compound & symmetry & method & remark & result \\
\hline
a-As-Si-Te-Se (23 at.% Si, 23 at.% Te and 17 at.% Se, balance As) & - & ML-r2SCAN+D3 & a learned potential made the glass & formation energy -0.02 eV/atom \\
PtF4 & P2/c & ML-r2SCAN+rVV10 & without LO-TO splitting & highest zone-center phonon frequency 679 cm-1 \\
AlPtPdNi & Pmmm & ML-r²SCAN & - & formation energy -0.61 eV/atom \\
interface between Zn(0001) and Al-terminated V$_{2}$AlC(0001) & - & ML-r2SCAN+rVV10 & this method failed a lab check & work of separation 1.70 J/m² \\